* RbHg2Br8 in C2/m: ML-r2SCAN+U+rVV10 predicted band gap 0.66 eV
* Sc3In4Cu4Pt2 in P4/mmm: ML-PBEsol resistivity at 300 K 22.8 μΩ cm
* amorphous La0.68Si0.32O1.66: ML-r2SCAN (remark: a learned potential made the glass) predicted gap with tail states 4.29 eV
* Sm3WO6Br3 in P63/m, (11-20) surface: ML-r2SCAN surface energy 0.50 J/m²